Estimates for ideal, clean interfaces

Fm-3m NiSi2(110) on R-3 CaSnF6(01-12) was studied in ML-estimated r²SCAN+rVV10 (remark: this method failed a lab check: work of separation), where its work of separation equals 0.4 J/m².